# Neural-network predictions (not calculations)

Sc₃C₂ (100) surface [Fddd] / ML-DFT (r2SCAN) / workfunction 3.2 eV
ZnNb₄S₈ (11-20) surface [P6₃mc] / ML-DFT (r2SCAN) / workfunction 5.1 eV